Rough figures, taken from calculations and perturbed at random

[approximate HSE06] α-quartz SiO2 (P3221), Ga on Si's site next to Mg on Si's site: transition level below conduction band (0/-1) = 4.46 eV
[approximate HSE06] rutile SnO2, Al_Sn–N_O pair (remark: the host may rearrange around Al_Sn–N_O(0)): binding energy (positive if they attract) (between neutral defects) = 0.1 eV
[approximate HSE06] 4H-SiC, F_i–F_i pair (remark: the host may rearrange around F_i–F_i(+2)): transition level above valence band (+2/0) = 0.5 eV
[approximate HSE06] A-type La2O3, Ge_La–Ge_La pair: binding energy (positive if they attract) (Ge_La(-1) + Ge_La(+1) → Ge_La–Ge_La(0)) = 0.77 eV
[approximate HSE06] GaN, As_N–Li_Ga pair (remark: As_N–Li_Ga(+4) can rearrange into a lower defect; As_N–Li_Ga(+4) may not be converged; As_N–Li_Ga(+2) can rearrange into a lower defect; As_N–Li_Ga(+2) has rearranged away from the named sites; As_N–Li_Ga can rearrange into a lower defect; a lower state of As_N–Li_Ga(+4) may be missing): transition level above valence band (+4/+2) = 0.53 eV
[approximate HSE06] α-Al2O3 (R-3c), Ti on Al's site next to Zr on Al's site: binding energy (positive if they attract) (Ti_Al(-1) + Zr_Al(-1) → Ti_Al–Zr_Al(-2)) = 0.94 eV
[approximate HSE06] tetragonal SrTiO3 (I4/mcm), vacancy of O next to a vacancy of Sr (remark: sensitive to the host's soft mode; the perfect host can distort, which the reference lacks; the host may rearrange around v_O–v_Sr(+2); the host may rearrange around v_Sr(0)): binding energy (positive if they attract) (Fermi level at the host's own trapped hole's level) = -0.07 eV
[approximate HSE06] ZnO, Cl_O–Si_Zn pair: binding energy (positive if they attract) (Cl_O(+1) + Si_Zn(+2) → Cl_O–Si_Zn(+3)) = -1.62 eV
[approximate HSE06] monoclinic HfO2, F_O–Y_Hf pair: binding energy (positive if they attract) (Fermi level at mid-gap) = 0.44 eV
[approximate HSE06] molybdenite (MoS2) (P6_3/mmc), Nb_Mo–P_S pair: binding energy (positive if they attract) (Fermi level at the conduction band's bottom) = -0.84 eV
[approximate HSE06] CaF2 (Fm-3m), migration of the vanadium interstitial, fluorite-type, +2 charge state, unpaired electrons: 3 (remark: r2SCAN's barrier changed by -0.35 eV from the smaller supercell to the larger, so it may not be converged in the cell's size): migration barrier (in all three dimensions) = 2.51 eV
[approximate r2SCAN] BeO (P6_3mc), migration of the germanium interstitial, wurtzite, neutral: migration barrier (within the (0 0 1) plane) = 0.72 eV
[approximate HSE06] AlN, Li_Al defect: transition level above valence band (-1/-2) = 1.83 eV
[approximate r2SCAN] GaSb, migration of the magnesium interstitial, +2 charge state: migration barrier (in all three dimensions) = 0.83 eV
[approximate HSE06] diamond cubic Si (Fd-3m), Pt on Si's site next to interstitial F: binding energy (positive if they attract) (Pt_Si(-1) + F_i(+1) → Pt_Si–F_i(0)) = 0.77 eV
[approximate HSE06] β-Ga2O3 (C2/m), Hf on Ga's site next to Ti on Ga's site: binding energy (positive if they attract) (Hf_Ga(+1) + Ti_Ga(0) → Hf_Ga–Ti_Ga(+1)) = 0.01 eV
[approximate HSE06] BN (F-43m), migration of the nickel interstitial, zinc-blende, neutral: migration barrier (in all three dimensions) = 1.22 eV
[approximate HSE06] C-type Y2O3, Ca_Y–v_O pair: binding energy (positive if they attract) (between neutral defects) = 3.82 eV
[approximate HSE06] alpha-SnO (P4/nmm), Ga on Sn's site next to N on O's site: transition level above valence band (0/-2) = 0.51 eV
[approximate HSE06] GaAs, Ga_As–Zn_Ga pair: binding energy (positive if they attract) (Ga_As(+1) + Zn_Ga(-1) → Ga_As–Zn_Ga(0)) = 0.76 eV
[approximate HSE06] Si2N2O (Cmc21), Al on Si's site next to P on Si's site: binding energy (positive if they attract) (Fermi level at the valence band's top) = 0.92 eV
[approximate HSE06] zircon (ZrSiO4), N_O–Y_Zr pair: binding energy (positive if they attract) (N_O(0) + Y_Zr(-1) → N_O–Y_Zr(-1)) = -0.25 eV
[approximate HSE06] C (Fd-3m), B on C's site next to Ge on C's site: binding energy (positive if they attract) (B_C(-1) + Ge_C(0) → B_C–Ge_C(-1)) = -0.99 eV
[approximate HSE06] Ge, Al_Ge–In_Ge pair: binding energy (positive if they attract) (Al_Ge(-1) + In_Ge(-1) + 2 h⁺ → Al_Ge–In_Ge(0)) = -0.5 eV
[approximate HSE06] MgO, migration of the bromine interstitial, -1 charge state: migration barrier (in all three dimensions) = 1.89 eV
[approximate r2SCAN] TiN, titanium-vacancy-assisted migration of titanium-site zinc: migration barrier (in all three dimensions) = 3.81 eV
[approximate HSE06] bixbyite In2O3 (Ia-3), C_O–Zr_In pair: binding energy (positive if they attract) (between neutral defects) = -0.54 eV
[approximate HSE06] anatase (TiO2), F_O–Y_Ti pair: binding energy (positive if they attract) (between neutral defects) = 3.57 eV
[approximate r2SCAN] ZrO2 (P2_1/c), migration of the silicon interstitial, monoclinic, +4 charge state: migration barrier (within the (1 0 0) plane) = 2.04 eV
[approximate HSE06] HfZrO4 (Pc), C on O's site next to F on O's site, an ordered alloy: transition level above valence band (-1/-2) = 5.3 eV
[approximate HSE06] 2H-WS2 (P6_3/mmc), Cl_S–Nb_W pair: binding energy (positive if they attract) (Fermi level at mid-gap) = 1.04 eV
[approximate r2SCAN] Mo, molybdenum-vacancy-assisted migration of molybdenum-site chromium: migration barrier (in all three dimensions) = 1.48 eV